PbSc₄Hf₂O₁₂ (P1)
functional: ML-HSE
estimated band gap: 4.04 eV

Ca₄CO₃ (P2/c)
functional: ML-HSE
estimated band gap: 1.28 eV

MoSeO (P3̄m1)
functional: ML-GW (G0W0@r2SCAN)
estimated band gap: 1.22 eV

(NH₄)₂HAsO₄ (P2₁/c)
functional: ML-HSE
estimated band gap: 6.04 eV

Sr₂HfSnO₆ (Fm3̄m)
functional: ML-HSE
estimated band gap: 5.76 eV

Pt₂NbSe₃ (P2₁/c)
functional: ML-HSE
estimated band gap: 0.00 eV

Rb₃NbO₄ (Pnma)
functional: ML-HSE
estimated band gap: 5.30 eV

Sn3VMo3SbO16 (P21/m)
functional: ML-GW (G0W0@r2SCAN)
estimated band gap: 3.68 eV

Ta₂W₃Ga₁₀ (C2/m)
functional: ML-HSE
estimated band gap: 0.00 eV

La₄Y₂O₉ (C2/c)
functional: ML-HSE
estimated band gap: 5.19 eV

TbAl₃S₆ (P2₁/m)
functional: ML-HSE
remark: 4f levels left out
estimated band gap: 2.41 eV

C12H13ClO4 (P-1)
functional: an ML model of an optimally tuned hybrid with spin-orbit coupling
estimated band gap: 5.40 eV

Zn₂Si₂Ge₃Se₅S₉ (C2/c)
functional: ML-HSE
estimated band gap: 2.52 eV

Tb₃BO₆ (Cmc2₁)
functional: ML-HSE
remark: 4f levels left out
estimated band gap: 6.01 eV

Ni₃Nb(AsO₄)₄ (Pm)
functional: ML-HSE
estimated band gap: 0.92 eV

C₅H₄O₃ (P2₁/c)
functional: ML-DD-r2SCANH with spin-orbit coupling
estimated band gap: 5.89 eV